Estimated by a model fitted to DFT

monoclinic HfO2 [P21/c], Br on O's site next to interstitial H by ML-predicted HSE06 hybrid DFT (remark: shallow levels aren't counted) -> (-2/0) thermodynamic transition level above the valence band edge 5.39 eV
MgO, gallium–indium complex (Ga_Mg–In_Mg) by ML-predicted HSE06 hybrid DFT (remark: shallow levels aren't counted) -> (0/+2) thermodynamic transition level above the valence band edge 5.19 eV
rutile TiO2 [P42/mnm], K on Ti's site next to P on O's site by ML-HSE06 hybrid DFT (remark: shallow levels aren't counted) -> (-4/-2) thermodynamic transition level above the valence band edge 2.48 eV
GaN, selenium–vacancy complex (Se_N–Vac_N) by estimated HSE06 hybrid DFT (remark: shallow levels aren't counted) -> (0/+1) thermodynamic transition level above the valence band edge 2.55 eV
β-Si3N4, carbon–carbon complex (C_Si–C_Si) by ML-estimated HSE06 hybrid DFT (remark: shallow levels aren't counted) -> (-4/-2) thermodynamic transition level above the valence band edge 4.86 eV
theta-Al2O3, lanthanum–zirconium complex (La_Al–Zr_Al) by ML-estimated HSE06 hybrid DFT (remark: shallow levels aren't counted) -> (+1/+2) thermodynamic transition level above the valence band edge 0.25 eV
rutile GeO2 [No. 136], lanthanum–molybdenum complex (La_Ge–Mo_Ge) by ML-estimated HSE06 hybrid DFT (remark: shallow levels aren't counted) -> (0/+1) thermodynamic transition level above the valence band edge 2.76 eV
monoclinic ZrO2 [No. 14], oxygen–zirconium divacancy (Vac_O–Vac_Zr) by ML-estimated HSE06 hybrid DFT (remark: shallow levels aren't counted) -> (+1/+2) thermodynamic transition level above the valence band edge 1.17 eV
α-quartz SiO2 [No. 154], chromium–hydrogen complex (Cr_i–H_i) by ML-HSE06 hybrid DFT (remark: shallow levels aren't counted) -> (0/+1) thermodynamic transition level above the valence band edge 4.64 eV
2H-MoS2 [No. 194], nickel–lithium complex (Ni_Mo–Li_i) by surrogate HSE06 hybrid DFT (remark: shallow levels aren't counted) -> (-1/0) thermodynamic transition level above the valence band edge 0.54 eV
Si, fluorine–selenium complex (F_Si–Se_Si) by ML-predicted HSE06 hybrid DFT (remark: shallow levels aren't counted) -> (+1/+2) thermodynamic transition level above the valence band edge 0.16 eV
rhombohedral perovskite AlLaO3, arsenic–fluorine complex (As_O–F_O) by ML-HSE06 hybrid DFT (remark: shallow levels aren't counted) -> (0/+1) thermodynamic transition level above the valence band edge 2.32 eV
2H-WS2 [No. 194], molybdenum–copper complex (Mo_W–Cu_i) by ML-estimated HSE06 hybrid DFT (remark: shallow levels aren't counted) -> (0/+1) thermodynamic transition level above the valence band edge 1.25 eV
zinc-blende SiGe [F-43m], B on Ge's site next to Ru on Si's site, an ordered alloy by ML-predicted HSE06 hybrid DFT (remark: shallow levels aren't counted) -> (-1/0) thermodynamic transition level above the valence band edge 0.83 eV
hexagonal La2O3 [P-3m1], Zn on La's site next to interstitial O by estimated HSE06 hybrid DFT (remark: shallow levels aren't counted) -> (-3/-1) thermodynamic transition level above the valence band edge 2.27 eV
zinc-blende GaAs [F-43m], In on Ga's site next to interstitial Cl by ML-estimated HSE06 hybrid DFT (remark: shallow levels aren't counted) -> (-1/+1) thermodynamic transition level above the valence band edge 0.69 eV